# Approximate values from a learned model (not simulated directly)

compound, space group, case, theory, remark, result
In0.125Al0.875N/Al0.4375Ga0.5625N on GaN(0001), -, -, ML-HSE06 + spin-orbit coupling, this method failed a lab check, hole barrier from the first layer into the second -0.17 eV
Ca₂AgZn₂P₃, "P6₃/mmc, No. 194", "zinc-site manganese (Mn_Zn), at the defect's most favorable μ limit", ML-r2SCAN with HSE06 band edges, further charges may be stable, formation energy with Fermi level in mid gap -0.16 eV
Sm2Ga2HgTe7, P-1, (1-21) surface, ML-r2SCAN meta-GGA, -, adsorption energy of O by r2SCAN 0.38 eV
amorphous Ta57Zr24Al19 oxide, -, -, ML-r2SCAN with HSE06's shift, a learned potential made the glass; this method failed a lab check, estimated Tauc gap 4.81 eV
amorphous 84.9SiO₂·7.5Y₂O₃·7.5TiO₂, -, -, an ML model of a learned potential, -, density 2.59 g/cm³
SrIn₂Se₄, "Fddd, No. 70", indium-on-strontium antisite defect (In_Sr), ML-DD-RSH-CAM, further charges may be stable, transition level above valence band (+1/0) 1.26 eV
WN contact on InAlAs₂ (001), -, -, ML-r2SCAN with HSE06 band edges, this method failed a lab check, electron barrier 0.44 eV
Mg2B2O5, P-1, -, ML-r2SCAN meta-GGA, without LO-TO splitting, highest zone-center phonon 1493 cm-1
amorphous Ag₁₁Se₆₃S₂₆, -, -, ML-r2SCAN with HSE06's shift, a learned potential made the glass; this method failed a lab check, estimated Tauc gap 1.06 eV
NH₄Be₂(BO₃)F₂, "R3, No. 146", -, ML-r2SCAN+rVV10, -, electron effective mass 0.59 m_e
Zr-terminated ZrB₂ (0001)–Ni (001) interface, -, -, ML-r2SCAN+rVV10, this method failed a lab check, work of separation 5.24 J/m²
Nb, "P6/mmm, No. 191", dilute Si impurity, ML-r2SCAN meta-GGA, -, heat of solution from its element -1.20 eV
InBaPtH3, P63/mmc, -, ML-r2SCAN meta-GGA, without LO-TO splitting, highest zone-center phonon 1888 cm-1
amorphous 75.7Sc₂O₃·19.8SiO₂·4.5Ta₂O₅, -, -, ML-r2SCAN meta-GGA, a learned potential made the glass, formation energy -3.44 eV/atom
"β-Al₀.₂₅In₀.₅Ga₁.₂₅O₃/β-Ga₁.₇₅Al₀.₂₅O₃, (−201) orientation, at the in-plane lattice constant of β-Ga₂O₃", -, -, an ML model of a dielectric-dependent hybrid + spin-orbit coupling, this method failed a lab check, hole barrier from the first layer into the second 0.38 eV
LaCr₄FeGeAs₂, "P4/mmm, No. 123", -, ML-r2SCAN meta-GGA, -, shear modulus 50 GPa
amorphous Ti82Y18 oxide, -, -, ML-r2SCAN meta-GGA, a learned potential made the glass, static dielectric constant 29.3
"In₀.₂₅Ga₀.₇₅As₀.₆₂₅P₀.₃₇₅/InP, (001) orientation, at the in-plane lattice constant of GaAs", -, -, ML-HSE06 + spin-orbit coupling, this method failed a lab check, hole barrier from the first layer into the second 0.17 eV
LaSiAsP₂, "Pna2₁, No. 33", -, ML-r2SCAN meta-GGA, -, hole mass 0.66 m_e
LuNiBi, "F-43m, No. 216", "vacant nickel site (Va_Ni), at the defect's most favorable μ limit", ML-r2SCAN+rVV10 with HSE06 band edges, further charges may be stable, formation energy with Fermi level in mid gap 0.28 eV
RhIn contact on GaSb (110), -, -, ML-r2SCAN meta-GGA, -, interface energy 0.51 J/m²
Sc4Ag3Hf, I4/mmm, (110) surface, ML-r2SCAN meta-GGA, -, work function 3.60 eV
SrSnO3/KTaO3 on KNbO3(001), -, -, an ML model of a dielectric-dependent hybrid + spin-orbit coupling, this method failed a lab check, hole barrier from the first layer into the second -0.45 eV
ErAu contact on AlN (10-10), -, -, ML-r2SCAN meta-GGA, -, interface energy 1.15 J/m²